At the ML model of a dielectric-dependent hybrid with spin–orbit coupling level, the CaTiO₃/AgTaO₃ interface (substrate: LaScO₃(001)) (remark: this method failed a lab check) shows a conduction-band offset (AgTaO₃ minus CaTiO₃) of 0.05 eV.
At the ML model of a dielectric-dependent hybrid with spin–orbit coupling level, the β-Al₀.₇₅In₀.₂₅GaO₃/β-Al₀.₇₅In₀.₅Ga₀.₇₅O₃ interface (substrate: β-Al₀.₅Ga₁.₅O₃(010)) (remark: this method failed a lab check) shows a conduction-band offset (β-Al₀.₇₅In₀.₅Ga₀.₇₅O₃ minus β-Al₀.₇₅In₀.₂₅GaO₃) of -0.61 eV.
At the ML model of a dielectric-dependent hybrid with spin–orbit coupling level, the KNbO₃/CaTiO₃ interface (substrate: Ba₀.₅Sr₀.₅TiO₃(001)) (remark: this method failed a lab check) shows a conduction-band offset (CaTiO₃ minus KNbO₃) of 0.85 eV.
According to an ML model of a dielectric-dependent hybrid with spin–orbit coupling, the β-(In₀.₂₅Ga₀.₇₅)₂O₃/β-Ga₂O₃ interface (substrate: β-Al₀.₅Ga₁.₅O₃(001)) (remark: this method failed a lab check) has a conduction-band offset (β-Ga₂O₃ minus β-In₀.₅Ga₁.₅O₃) of 0.39 eV.
At the ML model of a dielectric-dependent hybrid with spin–orbit coupling level, Sr0.5Pb0.5Hf0.5Ti0.5O3/LaScO3 on NdScO3(001) (remark: this method failed a lab check) shows a conduction-band offset (LaScO₃ minus Sr₀.₅Pb₀.₅Hf₀.₅Ti₀.₅O₃) of 1.88 eV.
According to an ML model of a dielectric-dependent hybrid with spin–orbit coupling, the CaSn₀.₅Ge₀.₅O₃/NaSbO₃ interface (substrate: YAl₀.₅Sc₀.₅O₃(001)) (remark: this method failed a lab check) has a conduction-band offset (NaSbO₃ minus CaSn₀.₅Ge₀.₅O₃) of -1.57 eV.
According to an ML model of a dielectric-dependent hybrid with spin–orbit coupling, the PbZr₀.₅Ti₀.₅O₃/Ba₀.₅Sr₀.₅ZrO₃ interface (substrate: Ba₀.₅Sr₀.₅ZrO₃(001)) (remark: this method failed a lab check) has a conduction-band offset (Ba₀.₅Sr₀.₅ZrO₃ minus PbZr₀.₅Ti₀.₅O₃) of 1.23 eV.
According to an ML model of a dielectric-dependent hybrid with spin–orbit coupling, the KNb₀.₅Sb₀.₅O₃/LaAl₀.₅Sc₀.₅O₃ interface (substrate: CaZrO₃(001)) (remark: this method failed a lab check) has a conduction-band offset (LaAl₀.₅Sc₀.₅O₃ minus KNb₀.₅Sb₀.₅O₃) of 2.19 eV.
According to an ML model of a dielectric-dependent hybrid with spin–orbit coupling, the β-AlIn₀.₂₅Ga₀.₇₅O₃/β-(Al₀.₇₅Ga₀.₂₅)₂O₃ interface (substrate: β-Ga₂O₃(2̄01)) (remark: this method failed a lab check) has a conduction-band offset (β-Al₁.₅Ga₀.₅O₃ minus β-AlIn₀.₂₅Ga₀.₇₅O₃) of 0.55 eV.
According to an ML model of a dielectric-dependent hybrid with spin–orbit coupling, β-In0.5Ga1.5O3/β-Al1.25In0.5Ga0.25O3 on β-Al0.75Ga1.25O3(−201) (remark: this method failed a lab check) has a conduction-band offset (β-Al₁.₂₅In₀.₅Ga₀.₂₅O₃ minus β-In₀.₅Ga₁.₅O₃) of 0.79 eV.
According to an ML model of a dielectric-dependent hybrid with spin–orbit coupling, the LaScO₃/BaTiO₃ interface (substrate: La₀.₅Bi₀.₅LuO₃(001)) (remark: this method failed a lab check) has a conduction-band offset (BaTiO₃ minus LaScO₃) of -2.77 eV.
According to an ML model of a dielectric-dependent hybrid with spin–orbit coupling, the Sr₀.₅Ca₀.₅HfO₃/Na₀.₅Ag₀.₅SbO₃ interface (substrate: KNb₀.₅Sb₀.₅O₃(001)) (remark: this method failed a lab check) has a conduction-band offset (Na₀.₅Ag₀.₅SbO₃ minus Sr₀.₅Ca₀.₅HfO₃) of -3.94 eV.